We used a machine-learned model to estimate what the named method would give for every value below; these are not calculations or measurements. Some random noise has been added.

Result for TiAl₂ on Si(111) with an interstitial Cr atom at the interface (remark: an idealized interface), ML-r2SCAN meta-GGA level, dopant segregation energy: -2.5 eV.
For the segregation energy of an extra Ti atom between lattice sites at the boundary between Si(100) and a film of TiB (remark: an idealized interface), ML-r2SCAN meta-GGA yields -2.2 eV.
Within the ML-r2SCAN meta-GGA approximation, the segregation energy (energy change on moving the dopant from inside the semiconductor to its most stable interface site) for the F_i defect at the a-Tm₀.₇Al₀.₃O₀.₉₁N₀.₃₉/SiGe₃(001) interface (remark: an idealized interface; a learned potential made the glass) takes the value -1.96 eV.
System: an interface between YZn and Si(110) containing Mg on the Si sublattice (remark: an idealized interface); functional: ML-r2SCAN meta-GGA; segregation energy (dopant energy at the best interface site minus that inside the semiconductor): -3.04 eV.
Property: bulk-to-interface segregation energy; system: a single Ga atom replacing Ge at the boundary between Ge(110) and a film of NbSi₂ (CrSi2 type) (remark: an idealized interface); ML-r2SCAN meta-GGA value: -0.1 eV.
At the ML-r2SCAN meta-GGA level, the interface segregation energy (lowest-energy interface site minus semiconductor bulk site) for the Yb₃Ge₅ (AlB2 type with ordered vacancies)/Ge(100) interface with an extra W atom between lattice sites (remark: an idealized interface) is -2.18 eV.
For one Zr atom in an interstitial position at the interface of HfH₂ on Si(111) (remark: an idealized interface), ML-r2SCAN meta-GGA gives the best-site segregation energy as -2.5 eV.
For Co at an interstitial site at the Ge(100) face beneath a layer of CoSi₂ (remark: an idealized interface), the interface segregation energy (referenced to the dopant inside the semiconductor, negative if the best interface site attracts it) at the ML-r2SCAN meta-GGA level of theory is -2.9 eV.
Within ML-r2SCAN meta-GGA, the interfacial segregation energy for S on a host lattice site at an interface site in the ZrGe/Ge(100) stack (remark: an idealized interface) comes to -3.3 eV.
Our ML-r2SCAN meta-GGA estimate of the segregation energy for the Ru interstitial in the interfacial region of Lu₃Si₅ (AlB2 type with ordered vacancies)/Ge(111) (remark: an idealized interface) is -3.0 eV.
Note on Cl at an interstitial site at the Mo₂C/SiGe(100) interface (remark: an idealized interface): minimum segregation energy (interface minus semiconductor interior, at the most favourable site) with ML-r2SCAN meta-GGA is -2.79 eV.
At the ML-r2SCAN meta-GGA level, the minimum segregation energy (interface minus semiconductor interior, at the most favourable site) for one Be atom in place of a host Ge atom at the junction of Au (fcc) and Ge(110) (remark: an idealized interface) is about -0.8 eV.
The short answer is that the ML-r2SCAN meta-GGA dopant segregation energy (best interface site relative to the semiconductor interior, negative if the interface is preferred) for Al at a site normally held by Si at the interface of Si(111) with an overlayer of YIn (remark: an idealized interface) is -1.3 eV.
The value we adopt for the ML-r2SCAN meta-GGA dopant segregation energy (best interface site relative to the semiconductor interior, negative if the interface is preferred) of the C_Si substitutional defect at the interface of Si(110) with an overlayer of AuZn (remark: an idealized interface) is -0.47 eV.
Method: ML-r2SCAN meta-GGA; property: minimum segregation energy (interface minus semiconductor interior, at the most favourable site); structure: P occupying one Si site at the Si(100) face beneath a layer of K (remark: an idealized interface); value: about -0.9 eV.
